* LaScO3/PbHf0.5Ti0.5O3 heterostructure, strained to KTaO3 (001): an ML model of a dielectric-dependent hybrid with spin–orbit coupling (remark: this method failed a lab check) conduction-band offset (second layer minus the first layer) -2.12 eV
* β-AlGaO3/β-(Al0.75In0.25)2O3 heterostructure, strained to β-Al0.5Ga1.5O3 (001): an ML model of a dielectric-dependent hybrid with spin–orbit coupling (remark: this method failed a lab check) conduction-band offset (second layer minus the first layer) -0.15 eV
* La0.5Y0.5AlO3/CaTiO3 heterostructure, strained to La0.5Y0.5Ga0.25Sc0.75O3 (001): an ML model of a dielectric-dependent hybrid with spin–orbit coupling (remark: this method failed a lab check) conduction-band offset (second layer minus the first layer) -2.54 eV
* Sr0.5Pb0.5Ti0.25Ge0.75O3/NaTaO3 heterostructure, strained to SrZrO3 (001): an ML model of a dielectric-dependent hybrid with spin–orbit coupling (remark: this method failed a lab check) conduction-band offset (second layer minus the first layer) 0.39 eV
* β-Al0.5In0.25Ga1.25O3/β-Al1.25In0.5Ga0.25O3 heterostructure, strained to β-Al1.5In0.25Ga0.25O3 (010): an ML model of a dielectric-dependent hybrid with spin–orbit coupling (remark: this method failed a lab check) conduction-band offset (second layer minus the first layer) 0.15 eV
* KTa0.5Nb0.5O3/AgSbO3 heterostructure, strained to BaZrO3 (001): an ML model of a dielectric-dependent hybrid with spin–orbit coupling (remark: this method failed a lab check) conduction-band offset (second layer minus the first layer) -1.64 eV
* K0.5Ag0.5TaO3/CaHfO3 heterostructure, strained to SrTiO3 (001): an ML model of a dielectric-dependent hybrid with spin–orbit coupling (remark: this method failed a lab check) conduction-band offset (second layer minus the first layer) 2.68 eV
* SrTiO3/Na0.5Ag0.5TaO3 heterostructure, strained to KNbO3 (001): an ML model of a dielectric-dependent hybrid with spin–orbit coupling (remark: this method failed a lab check) conduction-band offset (second layer minus the first layer) 0.24 eV
* Ba0.5Sr0.5TiO3/Sr0.5Pb0.5Hf0.75Ge0.25O3 on Ba0.5Pb0.5Zr0.5Ge0.5O3(001): an ML model of a dielectric-dependent hybrid with spin–orbit coupling (remark: this method failed a lab check) conduction-band offset (second layer minus the first layer) 1.53 eV
* BiGaO3/Ca0.5Pb0.5Hf0.25Ge0.75O3 on LSAT(001): an ML model of a dielectric-dependent hybrid with spin–orbit coupling (remark: this method failed a lab check) conduction-band offset (second layer minus the first layer) 0.38 eV
* PbZr0.75Ti0.25O3/Ba0.5Pb0.5Hf0.75Ti0.25O3 heterostructure, strained to BaSnO3 (001): an ML model of a dielectric-dependent hybrid with spin–orbit coupling (remark: this method failed a lab check) conduction-band offset (second layer minus the first layer) 0.21 eV
* β-Al0.5In0.25Ga1.25O3/β-(Al0.75Ga0.25)2O3 heterostructure, strained to β-In0.25Ga1.75O3 (001): an ML model of a dielectric-dependent hybrid with spin–orbit coupling (remark: this method failed a lab check) conduction-band offset (second layer minus the first layer) 0.97 eV